| Formula | Method | Remark | Barrier height ΦBn [eV] |
|---|---|---|---|
| Pm-3m NiAl(110) on Cmc21 Si2N2O(110), fit 2 | ML-r2SCAN+rVV10 with HSE06 band edges | this method failed a lab check | 3.9 |
| β-Co (111)/cubic CaF2 (111) contact, coincidence cell 3 | ML-r2SCAN+rVV10 with HSE06 band edges | this method failed a lab check | 3.6 |
| tetragonal ZrH2 (101)/tetragonal Ga2Te5 (100) contact | ML-r2SCAN+rVV10 with HSE06 band edges | this method failed a lab check | 0.6 |
| cubic TiN (100)/cubic ZnTe (110) contact | ML-r2SCAN+rVV10 with HSE06 band edges | this method failed a lab check | 0.8 |